Estimated by a model fitted to DFT

* NaN$_3$(11$\bar{2}$0) [R$\bar{3}$m] with a Cu$_2$HgSiS$_4$(010) [Pmn2$_1$] overlayer: ML-r²SCAN+rVV10 work of separation 0.29 J/m²
* PtGeSe(010) [Pca2$_1$] with a CaSe(100) [Fm$\bar{3}$m] overlayer: ML-r²SCAN+rVV10 work of separation 0.67 J/m²
* ScPt$_3$(100) [Pm$\bar{3}$m] with a Na(100) [Im$\bar{3}$m] overlayer: ML-r²SCAN+rVV10 work of separation 2 J/m²
* CoSn(10$\bar{1}$0) [P6/mmm] with a Fe(100) [Im$\bar{3}$m] overlayer: ML-r²SCAN+rVV10 work of separation 3 J/m²
* Pnma Ru4Si3(001) on Pm-3m YZn(100): ML-r²SCAN+rVV10 work of separation 3.36 J/m²
* P42/mnm RuO2(110) on I4/mcm Co2B(211): ML-r²SCAN+rVV10 work of separation 2.49 J/m²
* SrO$_2$(001) [I4/mmm] with a Ni(111) [Fm$\bar{3}$m] overlayer: ML-r²SCAN+rVV10 (remark: this method failed a lab check: work of separation) work of separation 3.15 J/m²
* Pm-3m ZrIr3(100) on R-3m KYS2(10-14): ML-r²SCAN+rVV10 (remark: this method failed a lab check: work of separation) work of separation 1.7 J/m²
* RuGa$_2$(001) [Fddd] with a CuAu(110) [P4/mmm] overlayer: ML-r²SCAN+rVV10 (remark: this method failed a lab check: work of separation) work of separation 2.92 J/m²
* FeAl$_3$Si$_2$(100) [Pbcn] with a NbP(101) [I4$_1$md] overlayer: ML-r²SCAN+rVV10 work of separation 2.61 J/m²
* I-4 Ni3P(100) on Pmn21 Te2SO7(010): ML-r²SCAN+rVV10 (remark: this method failed a lab check: work of separation) work of separation 0.59 J/m²
* LiF(100) [Fm$\bar{3}$m] with a FePt(001) [P4/mmm] overlayer: ML-r²SCAN+rVV10 (remark: this method failed a lab check: work of separation) work of separation 1.03 J/m²